According to ML-r²SCAN+U+rVV10, hexagonal K2RbMo2Br9 (P6_3/mmc, no. 194) (remark: without LO-TO splitting) has a top zone-centre optical mode of 256 cm^-1.